Rough figures, taken from calculations and perturbed at random.

Density functional theory with approximate DFT-HSE06 puts the association energy for neutral pair from neutral constituents (isolated defects minus complex) for a nearest-neighbor Cl_O–V_Cu pair in Cu2O (Pn-3m) (remark: the host may rearrange around v_Cu(0)) at 3.34 eV.
Approximate DFT-HSE06 predicts the association energy for neutral pair from neutral constituents (isolated defects minus complex) for a nearest-neighbor C_O–Y_Hf pair in monoclinic HfO2 to be about 3.3 eV.
[approximate DFT-HSE06] The association energy for neutral pair from neutral constituents (isolated defects minus complex) for a nearest-neighbor B_Ge–P_Ge pair in Ge is about 1.3 eV.
If you need the association energy for neutral pair from neutral constituents (isolated defects minus complex) for a nearest-neighbor Si_Hf–Sr_Hf pair in HfZrO4 (Pc, an ordered alloy) (remark: the host may rearrange around Si_Hf–Sr_Hf(0)), approximate DFT-HSE06 gives 1.8 eV.
The predicted association energy for neutral pair from neutral constituents (isolated defects minus complex) for a nearest-neighbor Mg_Si–O_N pair in beta-Si3N4 (remark: the host may rearrange around O_N(0)), using approximate DFT-HSE06, is 4.9 eV.
For the association energy for neutral pair from neutral constituents (isolated defects minus complex) of a nearest-neighbor B_Si–B_Si pair in Si, approximate DFT-HSE06 yields about -0.54 eV.
For reference, the approximate DFT-HSE06 association energy for neutral pair from neutral constituents (isolated defects minus complex) for a nearest-neighbor Ti_Hf–H_i pair in m-HfO2 is about 2.5 eV.
Approximate DFT-HSE06 puts the association energy for neutral pair from neutral constituents (isolated defects minus complex) for Be on Si's site next to O on C's site in 4H-SiC (P63mc) at about 6.94 eV.
